Approximate values from a learned model for materials that may not exist.

At the ML-r2SCAN and r2SCAN+rVV10 level, SnGa2Te4 in P-421m shows an ε_inf of 12.0.
At the ML-r2SCAN with HSE06 band edges level, Pt3Te4 on top of 3C-SiC (001) (remark: this method failed a lab check) shows a φBn of 0.54 eV.
According to ML-DFT (r2SCAN), La3Tb3Ga29Ni3Ag3 in Cmcm has a modulus of elasticity in shear of 46.7 GPa.
At the ML-r2SCAN+rVV10 level, the SnSe monolayer/Pd (111) interface shows an unrelaxed interfacial cleavage energy of 1.95 J m-2.
According to ML-hybrid DFT (HSE06), the (001) surface of LaMoBO6 in P21 (from the bulk band edges) has a VBM depth below vacuum of 9.84 eV.
According to ML-DFT (r2SCAN), EuMg2(PO4)2 in P-1 has a modulus of elasticity in shear of 44.1 GPa.
According to ML-DFT (r2SCAN), Ca2MgGa5 in I4/mmm has an E_form of -0.30 eV per atom.
At the ML-DFT (r2SCAN) level, a (11-1) slab of hafnium germanate in P2/c shows a surface energy of 1.29 J m-2.